These calculated values have been blurred a little, so none is exact

formula; symmetry; case; method; remark; result
quartz (SiO2); P3221; nearest-neighbor pair of Hf at a Si site and Hf in place of one Si atom; approximate HSE06; -; reaction energy gain for Hf_Si(-1) + Hf_Si(0) → Hf_Si–Hf_Si(-1) 0.18 eV
alpha-SnO; P4/nmm; Na on the Sn sublattice immediately neighbouring a single H interstitial; approximate HSE06; -; complex binding energy with E_F at mid-gap 0.44 eV
α-Al2O3; -; nearest-neighbour configuration of a single H interstitial and the N-on-O substitution; approximate HSE06; -; location of ε(+1/0) above the valence band edge 1.52 eV
wurtzite BeO; -; vacancy of O next to a vacancy of O; approximate HSE06; -; energy gain upon v_O(0) + v_O(0) → v_O–v_O(0) 0.17 eV
zinc-blende GaAs; -; complex of Be at a Ga site and Cu at a Ga site; approximate HSE06; -; transition level above valence band (-1/-2) 0.34 eV
β-Ga2O3; -; fluorine atom occupying an oxygen site next to a hydrogen atom at an interstitial site; approximate HSE06; -; energy lowering upon pairing, F_O(+1) + H_i(+1) + 2 e⁻ → F_O–H_i(0) 0.65 eV
w-AlN; -; Hf replacing an Al atom paired with O substituting for N; approximate HSE06; -; binding energy of the pair in charge state 0 1.39 eV
hexagonal BN; -; vacant B site next to an extra, interstitial H atom; approximate HSE06; v_B can rearrange into a lower defect; pair binding energy at total charge -2 3.7 eV